Learned estimates of DFT results for known or invented materials.

We ran ML-r²SCAN+U on FeTi2PO6 (P1, no. 1) and found that its largest site-resolved magnetic moment is 3.4 μB. We ran ML-r2SCAN meta-GGA on HoCoGa (Pnma) and found that its reflectance at 650 nm is 53 %. We ran ML-r²SCAN+U and HSE06 on BaSc(AsO4)2 (Pmm2, no. 25) and found that its index of refraction is 1.8. When MgCo2TaO6 (R3) is calculated with ML-r²SCAN+U, the Pugh's ratio B/G is 2.2.